Predictions of a model fitted to DFT for real and hypothetical materials

Task: estimate the ML-r²SCAN+rVV10 result for a neutral vacant bromine site (Va_Br) in Ta₂TiHBrO₁₀ in Ccc2, No. 37 (Br-rich).
Answer: defect formation energy 2.37 eV

Q: What does ML-r2SCAN give for a neutral vacant oxygen site (Va_O) in Ag₄Ir₆O₁₉ in I23, No. 197 (O-rich)?
A: The defect formation energy is 0.66 eV.

Task: estimate the ML-r2SCAN result for a neutral vacant chromium site (Va_Cr) in CrMnSb₂ in P6̄m2, No. 187 (Cr-rich).
Answer: defect formation energy 0.68 eV

Q: What does ML-r2SCAN give for a neutral O vacancy in Mg4GdO(BO3)3 in Cm (O-rich)?
A: The defect formation energy is 6.43 eV.